crystal, space group, case, functional, remark, result
Ba5SeS4(31-2), C2/m, from the bulk band edges, ML-HSE06, -, E_vac − E_VBM 4.90 eV
"glassy HfO2–ZrO2–MgO–ZnO (58 mol% HfO2, 25 mol% ZrO2, 10 mol% MgO, 7 mol% ZnO)", -, -, ML-r²SCAN with HSE06's shift, a learned potential made the glass; this method failed a lab check, predicted Tauc gap energy E_T 5.30 eV